Task: estimate the ML-DFT (r2SCAN) result for the (2-1-12) surface of Rb2Al6Se3S6 (P-31m).
Answer: surface energy 0.38 J/m2